zinc pyrovanadate (C2/c), tungsten replacing vanadium
functional: ML-r2SCAN, against HSE06's band edges
defect's deepest level, from the nearer band edge: 0.9 eV